- TiMgLaN₃ (No. 9): ML-r²SCAN, quasi-harmonic to first order r²SCAN orientation-averaged coefficient of linear thermal expansion at 300 K 6.6 ×10⁻⁶ K⁻¹
- Cu₃Y₈Cs₂AsS₅ (No. 123): ML-r²SCAN, quasi-harmonic to first order r²SCAN orientation-averaged coefficient of linear thermal expansion at 300 K 14.3 ×10⁻⁶ K⁻¹
- PbZr₃C (No. 221): ML-r²SCAN, quasi-harmonic to first order r²SCAN orientation-averaged coefficient of linear thermal expansion at 300 K 6.7 ×10⁻⁶ K⁻¹
- LaFeAl (P3): ML-r²SCAN orientation-averaged linear expansion coefficient α(300 K) 12.0 ×10⁻⁶ K⁻¹
- Ba3ZnSb2O9 (P63/mmc): ML-r²SCAN orientation-averaged linear expansion coefficient α(300 K) 12.9 ×10⁻⁶ K⁻¹
- Pd₃Mn (No. 221): ML-r²SCAN orientation-averaged linear expansion coefficient α(300 K) 13.0 ×10⁻⁶ K⁻¹
- Zr₃Te₂ (No. 139): ML-r²SCAN+rVV10 orientation-averaged linear expansion coefficient α(300 K) 10.3 ×10⁻⁶ K⁻¹
- Pd₃TaTi₄ (No. 119): ML-r²SCAN orientation-averaged linear expansion coefficient α(300 K) 9.0 ×10⁻⁶ K⁻¹
- Sn₃ZnMn₄Ca₁₂S₂₀ (No. 2): ML-r²SCAN, quasi-harmonic to first order r²SCAN orientation-averaged coefficient of linear thermal expansion at 300 K 14.6 ×10⁻⁶ K⁻¹
- RhFe₂O₆ (No. 136): ML-r²SCAN, quasi-harmonic to first order r²SCAN orientation-averaged coefficient of linear thermal expansion at 300 K 6.7 ×10⁻⁶ K⁻¹
- Co₃Fe₉Ge₄C₄ (No. 156): ML-r²SCAN, quasi-harmonic to first order r²SCAN orientation-averaged coefficient of linear thermal expansion at 300 K 11.7 ×10⁻⁶ K⁻¹
- Be2FeCu5Au (P-4m2): ML-r²SCAN orientation-averaged linear expansion coefficient α(300 K) 14.2 ×10⁻⁶ K⁻¹